Bi(01-12) contact to InSe monolayer by ML-r2SCAN+rVV10 with HSE06 band edges (remark: this method failed a lab check) => n-type Schottky barrier height 0.22 eV
HfN(100) contact to WSe2 monolayer by ML-r2SCAN+rVV10 with HSE06 band edges (remark: this method failed a lab check) => n-type Schottky barrier height 0.42 eV
Td-MoTe2 contact to Bi2Te3 monolayer by ML-r2SCAN+rVV10 with HSE06 band edges (remark: this method failed a lab check) => n-type Schottky barrier height -0.20 eV
Ta(111) contact to ZrS3 monolayer by ML-r2SCAN+rVV10 with HSE06 band edges (remark: this method failed a lab check) => n-type Schottky barrier height -0.03 eV
Pb(111) contact to Sb2Te3 monolayer by ML-r2SCAN+rVV10 with HSE06 band edges (remark: this method failed a lab check) => n-type Schottky barrier height -0.25 eV
monolayer WSSe (Se side down) on HfSiS by ML-r2SCAN+rVV10 with HSE06 band edges (remark: this method failed a lab check) => n-type Schottky barrier height 1.48 eV
VSe2 contact to GaTe monolayer by ML-r2SCAN+rVV10 with HSE06 band edges (remark: this method failed a lab check) => n-type Schottky barrier height 1.41 eV
TaC(100) contact to SnSe2 monolayer by ML-r2SCAN+rVV10 with HSE06 band edges (remark: this method failed a lab check) => n-type Schottky barrier height 0.02 eV
Co(10-10) contact to WSSe monolayer (Se side down) by ML-r2SCAN+rVV10 with HSE06 band edges (remark: this method failed a lab check) => n-type Schottky barrier height 0.85 eV
AuAl2(111) contact to SnSe2 monolayer by ML-r2SCAN+rVV10 with HSE06 band edges (remark: this method failed a lab check) => n-type Schottky barrier height 0.07 eV
TiC(100) contact to WSi2N4 monolayer by ML-r2SCAN+rVV10 with HSE06 band edges (remark: this method failed a lab check) => n-type Schottky barrier height 1.39 eV
PtTe contact to SnSe monolayer by ML-r2SCAN+rVV10 with HSE06 band edges (remark: this method failed a lab check) => n-type Schottky barrier height 1.23 eV
Sb(0001) contact to SnSe2 monolayer by ML-r2SCAN+rVV10 with HSE06 band edges (remark: this method failed a lab check) => n-type Schottky barrier height 0.13 eV
TiN(100) contact to MoSSe monolayer (S side down) by ML-r2SCAN+rVV10 with HSE06 band edges (remark: this method failed a lab check) => n-type Schottky barrier height 0.14 eV
Au(110) contact to α-In2Se3 monolayer (octahedral In down) by ML-r2SCAN+rVV10 with HSE06 band edges (remark: this method failed a lab check) => n-type Schottky barrier height -0.49 eV
TaC(100) contact to BiOCl monolayer by ML-r2SCAN+rVV10 with HSE06 band edges (remark: this method failed a lab check) => n-type Schottky barrier height -0.49 eV
VTe2 contact to PtS2 monolayer by ML-r2SCAN+rVV10 with HSE06 band edges (remark: this method failed a lab check) => n-type Schottky barrier height 0.74 eV
Sc(0001) contact to phosphorene monolayer by ML-r2SCAN+rVV10 with HSE06 band edges (remark: this method failed a lab check) => n-type Schottky barrier height 0.79 eV
monolayer PtSe2 on HfSiS by ML-r2SCAN+rVV10 with HSE06 band edges (remark: this method failed a lab check) => n-type Schottky barrier height 0.76 eV
Au(100) contact to WSe2 monolayer by ML-r2SCAN+rVV10 with HSE06 band edges (remark: this method failed a lab check) => n-type Schottky barrier height 0.93 eV
Os(0001) contact to HfS2 monolayer by ML-r2SCAN+rVV10 with HSE06 band edges (remark: this method failed a lab check) => n-type Schottky barrier height 0.44 eV
1T-TaSe2 contact to GeS monolayer by ML-r2SCAN+rVV10 with HSE06 band edges (remark: this method failed a lab check) => n-type Schottky barrier height 1.81 eV
RuAl(110) contact to PbI2 monolayer by ML-r2SCAN+rVV10 with HSE06 band edges (remark: this method failed a lab check) => n-type Schottky barrier height 0.72 eV
W(111) contact to SnS monolayer by ML-r2SCAN+rVV10 with HSE06 band edges (remark: this method failed a lab check) => n-type Schottky barrier height 0.83 eV